Compound	Symmetry	Case	Method	Remark	Trap level Et − Ev (0/1-) [eV]
SrSc2(SeO3)4	P-1	O-site N	ML-r2SCAN with HSE06 band edges	further charges may be stable	1.96
ThNI	P4/nmm	Th-site La	ML-DD-RSH-CAM	further charges may be stable	0.53
P-phase Cu2MoS4	-	S-site Cl	ML-r2SCAN+rVV10 with HSE06 band edges	further charges may be stable	2.01
LiNbO2	P63/mmc	Cl on O's site	ML-hybrid DFT (HSE06)	further charges may be stable	2.02
SrC2	C2/m	C vacancy	ML-DD-RSH-CAM	further charges may be stable	4.05
ordered W0.5Mo0.5SeS	P-6m2	Mo-site Nb	ML-hybrid DFT (HSE06)	further charges may be stable	0.06
Ca2SnS4	C2/c	Sn-on-S antisite defect	ML-r2SCAN with HSE06 band edges	further charges may be stable	1.97
CdS2O6F2	R-3	F vacancy	ML-r2SCAN+rVV10 with HSE06 band edges	further charges may be stable	3.76
Ag2HgSiSe2S2	C2	Hg-site Ni	ML-r2SCAN with HSE06 band edges	further charges may be stable	1.11
CuAlGeS4	I-4	Cu-on-Al antisite defect	ML-hybrid DFT (HSE06)	further charges may be stable	0.73
ZnInAlO4	Cmcm	O-site Cl	ML-DD-RSH-CAM	further charges may be stable	5.29
GaAs8	P-1	S on As's site	ML-r2SCAN+rVV10 with HSE06 band edges	further charges may be stable	0.91
LaGaO3	Pnma	La self-interstitial	ML-hybrid DFT (HSE06)	further charges may be stable	4.78
perovskite CaSnO3	-	O-site N	ML-r2SCAN with HSE06 band edges	further charges may be stable	2.60
GaAs	P63mc	Ga-site Fe	ML-hybrid DFT (HSE06)	further charges may be stable	0.41
Ba10Zr9Ge6O40	P-6m2	interstitial O	ML-r2SCAN with HSE06 band edges	further charges may be stable	2.13